Calculated results with some random noise added

When a F-on-O substitution paired with an O interstitial (F_O–O_i) in HZO (Pc, #7) (atomically ordered alloy) is calculated with approximate HSE06 (remark: F_O–O_i(-1) has rearranged away from the named sites; the host may rearrange around F_O–O_i(-3)), the transition level above valence band (-1/-3) is 5.7 eV.
We ran approximate HSE06 on N on O's site next to Sn on In's site in InGaZnO4 (P2/m) (an ordered alloy) (remark: N_O–Sn_In(+5) may not be converged) and found that its transition level above valence band (+5/+1) is 1.03 eV.